Machine-learning estimates, not calculations

ML-estimated HSE06 gives a Ga_S substitution next to Sc on the Mo site in molybdenite (MoS2) [P63/mmc] a charge-neutral pair binding energy of 1.31 eV.
estimated HSE06 predicts that one Ta atom in place of a host Zr atom directly beside F substituting for O in HfZrO4 [Pc] (an ordered alloy) has a binding energy for F_O(+1) + Ta_Zr(-3) → F_O–Ta_Zr(-2) of 0.67 eV.
surrogate HSE06 predicts that the nearest-neighbour configuration of the H_i defect and a single H interstitial in zinc-blende GaAs [F-43m] has a binding energy of the 0 complex of 1.89 eV.
estimated HSE06 predicts that Ga substituting for Al next to Sb at an Al site in zinc-blende AlAs [F-43m] has a binding energy at E_F = mid-gap of 0.04 eV.
ML-predicted HSE06 predicts that Be at an interstitial site and Al occupying one Hf site on neighbouring sites in monoclinic HfO2 has an energy lowering upon pairing, Al_Hf(-1) + Be_i(0) → Al_Hf–Be_i(-1) of 0.69 eV.
ML-predicted HSE06 predicts that a single Li interstitial in the first coordination shell of substitutional P on the O site in ceria (CeO2) [Fm-3m] has a binding energy of the pair in charge state +6 of -0.23 eV.
ML-HSE06 gives a complex of S in place of one O atom and an extra, interstitial O atom in bixbyite In2O3 [Ia-3] a binding energy (positive if they attract) (S_O(+2) + O_i(0) → S_O–O_i(+2)) of 1.98 eV.
ML-estimated HSE06 gives the O vacancy and a single Na interstitial on neighbouring sites in alpha-quartz SiO2 [P3221] a binding energy with the Fermi level at the valence band's top of -1.63 eV.
ML-estimated HSE06 predicts that a single O interstitial adjacent to the Na_Zr substitutional defect in monoclinic ZrO2 has a binding energy for E_F pinned at the host's own trapped hole's level of 0.58 eV.
ML-predicted HSE06 gives titanium replacing a magnesium atom beside titanium replacing a magnesium atom in MgO [Fm-3m] a complex binding energy for total charge +4 of -1.71 eV.
ML-estimated HSE06 gives the B_Ti-V_O pair in anatase TiO2 a pair binding energy for a Fermi level at the conduction band's bottom of 0.85 eV.
surrogate HSE06 predicts that the Sn_Ga-In_i complex in InGaZnO4 [P2/m] (an ordered alloy) has an association energy for Sn_Ga(+1) + In_i(+1) → Sn_Ga–In_i(+2) of -0.45 eV.